A-site-ordered perovskite PrCu₃Fe₄O₁₂ was studied in ML-HSE, where its high-frequency dielectric constant ε∞ equals 7.60.
MgRh on 6H-SiC(0001) was studied in ML-r2SCAN with HSE06 band edges (remark: this method failed a lab check), where its Schottky barrier Φn equals 1.20 eV.
Within ML-r2SCAN+rVV10 with HSE06 band edges, the S_Cl defect in TlRe₃Se₄Cl₂ in P-1, no. 2 (in the growth that favours it most) (remark: further charges may be stable) is found to have a defect formation energy at mid-gap of 0.69 eV.
Within ML-r²SCAN, Er₂Rh₃Ge in R-3m, no. 166 is found to have a Drude plasma frequency of 4.51 eV.
Hf(0001) on top of ZnTiO₃(0001) was studied in ML-r2SCAN+rVV10 (remark: this method failed a lab check), where its W_sep equals 2.80 J/m².
Within ML-r²SCAN, Li₆Ga₅N₇ in R3m, no. 160 is found to have a static dielectric constant of 13.6.
Within ML-r²SCAN, Sc₂W₃O₁₂ in P2₁3, no. 198 is found to have an estimated energy gap of 4.87 eV.
Within ML-r2SCAN+U, LiY₂Ni₂AgF₁₂ in P2₁/c, no. 14 is found to have an estimated energy gap of 3.79 eV.